Surrogate-model predictions

Pm-3m HfIr₃(100) deposited on F-43m SiC(100) by surrogate r2SCAN+rVV10 (remark: this method failed a lab check: work of separation) → work of separation W_sep 6.5 J/m²
P2₁/c Pt₅Se₄(001) deposited on Pm-3m FeCo(110) by surrogate r2SCAN+rVV10 → work of separation W_sep 2.4 J/m²
P42/n Zr3Ge(100) on C2/c Cu6Sn5(001) by surrogate r2SCAN+rVV10 → work of separation W_sep 3 J/m²
R-3 Mo3Te4(01-12) on Pna21 LiB3O5(100) by surrogate r2SCAN+rVV10 (remark: this method failed a lab check: work of separation) → work of separation W_sep 0.5 J/m²
P-6m2 GaSe(0001) deposited on Cmc2₁ Rb₂Se₃(110) by surrogate r2SCAN+rVV10 → work of separation W_sep 0.2 J/m²
Pm-3m SmRh(110) on R-3m MoB2(10-14) by surrogate r2SCAN+rVV10 → work of separation W_sep 3.1 J/m²
Fm-3m Yb(110) deposited on Fm-3m Mg₂Si(110) by surrogate r2SCAN+rVV10 (remark: this method failed a lab check: work of separation) → work of separation W_sep 1.5 J/m²
Fm-3m Mg₂Si(110) deposited on I-42d CuInTe₂(110) by surrogate r2SCAN+rVV10 → work of separation W_sep 1.4 J/m²
Pm-3m BaSnO₃(110) deposited on C2/m AlWO₄(20-1) by surrogate r2SCAN+rVV10 → work of separation W_sep 0.8 J/m²
Fm-3m PrH₂(110) deposited on Cmcm ZrGe₂(001) by surrogate r2SCAN+rVV10 → work of separation W_sep 1.5 J/m²
Pnma Ni₂Si(101) deposited on Pnnm Pd₂B(110) by surrogate r2SCAN+rVV10 → work of separation W_sep 3.1 J/m²
Pnnm OsP₂(001) deposited on I-42d CuAlS₂(101) by surrogate r2SCAN+rVV10 → work of separation W_sep 1.5 J/m²
Pnnm Pd₂B(101) deposited on Pnma LaGaO₃(100) by surrogate r2SCAN+rVV10 (remark: this method failed a lab check: work of separation) → work of separation W_sep 1.2 J/m²
Pm-3m ThTe(111) deposited on P6₃/mmc V₂AlC(0001) by surrogate r2SCAN+rVV10 → work of separation W_sep 2.7 J/m²
P6/mmm YCo₅(10-10) deposited on P6₃/mmc Ho(0001) by surrogate r2SCAN+rVV10 → work of separation W_sep 4.1 J/m²
P4₂/mnm TaO₂(101) deposited on I4/mcm CuAl₂(101) by surrogate r2SCAN+rVV10 → work of separation W_sep 1.5 J/m²
Cd(0001) on GaPO4(01−12) (berlinite structure) by surrogate r2SCAN+rVV10 (remark: this method failed a lab check: a work of adhesion's change between two substrates) → work of separation W_sep 0.3 J/m²
P63/mmc Cd(0001) on Fm-3m NbN(100) by surrogate r2SCAN+rVV10 → work of separation W_sep 1.1 J/m²
Fm-3m NiSi₂(110) deposited on Cmce Ga(111) by surrogate r2SCAN+rVV10 → work of separation W_sep 1.5 J/m²
Pm-3m TbHg(111) on R-3m CaCN2(01-12) by surrogate r2SCAN+rVV10 (remark: this method failed a lab check: work of separation) → work of separation W_sep 0.9 J/m²
P4/nmm NdSF(001) on Pmc21 ScAlN2(110) [wurtzite (10-10)] by surrogate r2SCAN+rVV10 → work of separation W_sep 1 J/m²
Im-3m W(111) deposited on Fm-3m Co₂MnAl(111) by surrogate r2SCAN+rVV10 → work of separation W_sep 5.7 J/m²
P4/mmm TaRu(101) deposited on Pa-3 PdSb₂(110) by surrogate r2SCAN+rVV10 → work of separation W_sep 2.8 J/m²
Fm-3m NbN(100) deposited on P2₁/m Ta₂Se₃(10-1) by surrogate r2SCAN+rVV10 → work of separation W_sep 1.1 J/m²
R-3m Y2C(10-14) on P63mc InN(10-10) by surrogate r2SCAN+rVV10 (remark: this method failed a lab check: work of separation) → work of separation W_sep 2.4 J/m²
P4/mmm TaRu(101) deposited on P4₂/mnm MgSb₂O₆(001) by surrogate r2SCAN+rVV10 (remark: this method failed a lab check: work of separation) → work of separation W_sep 5.1 J/m²
Cmcm YGe(111) deposited on Fm-3m Co₂MnSn(100) by surrogate r2SCAN+rVV10 → work of separation W_sep 3.2 J/m²
I4/mmm ZrAl₃(001) deposited on Fm-3m PbS(100) by surrogate r2SCAN+rVV10 (remark: this method failed a lab check: work of separation) → work of separation W_sep 1.2 J/m²
Fm-3m Pt(111) deposited on P-42₁c Pd₄Se(100) by surrogate r2SCAN+rVV10 → work of separation W_sep 3.4 J/m²
Fm-3m LaTe(100) on Cmc21 Mg2PN3(100) by surrogate r2SCAN+rVV10 (remark: this method failed a lab check: work of separation) → work of separation W_sep 0.5 J/m²
P6/mmm YSi2(11-20) on I4/mcm Nb5Si3(110) by surrogate r2SCAN+rVV10 → work of separation W_sep 3.3 J/m²
C2/m Pt3Si(11-1) on C2/m Zn2V2O7(110) by surrogate r2SCAN+rVV10 (remark: this method failed a lab check: work of separation) → work of separation W_sep 1 J/m²